Estimated by a model fitted to DFT

Within ML-predicted HSE06, a complex of a K interstitial defect and a Na interstitial defect (Kᵢ–Naᵢ) in wurtzite GaN is found to have a pairing energy for Fermi energy at the conduction band edge (positive = bound) of -0.31 eV.